Rough figures, taken from calculations and perturbed at random.

The approximate r2SCAN number for the most negative segregation energy of Au in hcp Co at 650 K is about -0.56 eV.
What does approximate r2SCAN give for the most negative segregation energy of Ta with F in solid solution (750 K)? about -1.24 eV.
Question: For Ta with B in solid solution (550 K), what is the most negative segregation energy in approximate r2SCAN? Answer: about -3.05 eV.
Evaluating the most negative segregation energy for Ni in Rh at 450 K with approximate r2SCAN gives -0.2 eV.
Within approximate r2SCAN, the most negative segregation energy for Rh with Si in solid solution (700 K) comes to about -1.12 eV.
What does approximate r2SCAN give for the most negative segregation energy of W with Y in solid solution (800 K)? about -2.04 eV.
The most negative segregation energy for Pd with H in solid solution (550 K), according to approximate r2SCAN, is about -0.22 eV.
Based on approximate r2SCAN, the most negative segregation energy for Ag with Tl in solid solution (900 K) is estimated at about -0.05 eV.
Method: approximate r2SCAN; property: most negative segregation energy; structure: Ag with Li in solid solution (500 K); value: about -0.12 eV.
According to approximate r2SCAN, the most negative segregation energy for Ti with Cd in solid solution (900 K) equals about -0.03 eV.
With the approximate r2SCAN functional, the most negative segregation energy for Pd with W in solid solution (600 K) works out to about -0.4 eV.
The most negative segregation energy that approximate r2SCAN assigns to Cu with I in solid solution (800 K) is -1.44 eV.
The approximate r2SCAN most negative segregation energy for Co with Rh in solid solution (700 K) is about -0.78 eV.
For Au with O in solid solution (550 K), the most negative segregation energy expected from approximate r2SCAN is -0.7 eV.
Method: approximate r2SCAN; property: most negative segregation energy; structure: Ti with Ru in solid solution (400 K); value: -0.81 eV.
For Ru with Pd in solid solution (500 K), we find the approximate r2SCAN most negative segregation energy to be about -0.3 eV.
With the approximate r2SCAN functional, the most negative segregation energy for Co in Rh at 500 K works out to -0.47 eV.
For a system consisting of Ir with Rh in solid solution (800 K), the approximate r2SCAN most negative segregation energy is about -0.52 eV.
